Estimates, from a fitted model

# ML-estimated static dielectric constant
Ca₅Ta₃.₆₇Sb₀.₃₃O₁₅ is 31.8